# Neural-network predictions for possibly hypothetical materials (not simulated directly)

## CuGaSeO in C2, calculated at 300 K
ML-DFT-r2SCAN results
phonon frequency below which 50% of the heat is carried: 37.0 cm^-1